Surrogate-model predictions

| compound | symmetry | system | method | remark | result |
|---|---|---|---|---|---|
| monoclinic HfO2 | P21/c | Mg on Hf's site next to Mn on Hf's site | estimated HSE06 | shallow levels aren't counted | distance of the -2/-3 level below the conduction band 3.34 eV |
| silicon | - | interstitial Be atom next to Se at a site normally held by Si | surrogate HSE06 | shallow levels aren't counted | transition level above valence band (+2/+1) 0.56 eV |
| ZnO | - | Si interstitial with charge +2, wurtzite | ML-estimated r2SCAN | - | energy barrier for diffusion (excluding formation) 0.99 eV |
| wurtzite AlN | - | substitutional Zn on the Al sublattice paired with an extra, interstitial Na atom | surrogate HSE06 | - | pair binding energy for a Fermi level at mid-gap 0.87 eV |
| alpha-CaF2 | - | interstitial H atom with substitutional Y on the Ca site as its nearest neighbour | estimated HSE06 | - | charge-neutral pair binding energy 4.22 eV |
| θ-Al2O3 | - | Mn atom at an interstitial site in the +3 charge state | estimated r2SCAN | - | migration barrier 0.94 eV |
| zinc-blende GaAs | - | Cu_Ga-Co_i complex | surrogate HSE06 | - | binding energy (positive if they attract) (Fermi level at the conduction band's bottom) 0.89 eV |
| zinc-blende ZnSe | - | Ru interstitial in the +1 charge state | ML-estimated HSE06 | - | long-range migration barrier 0.82 eV |
| monoclinic Ga2O3 | - | complex of a C_Ga substitution and a hydrogen interstitial | ML-HSE06 | shallow levels aren't counted | transition level below conduction band (+2/0) 0.51 eV |
| wurtzite GaN | - | nearest-neighbor pair of Y substituting for Ga and Ta substituting for Ga | ML-HSE06 | - | binding energy at E_F = the valence band's top 0.19 eV |
| zinc-blende GaP | F-43m | I_P-V_Ga pair | estimated HSE06 | - | pair binding energy (I_P(+2) + v_Ga(-1) → I_P–v_Ga(+1)) 2.01 eV |
| monoclinic ZrO2 | - | Si occupying one O site and Be substituting for Zr on neighbouring sites | ML-estimated HSE06 | - | binding energy of the 0 complex 3.42 eV |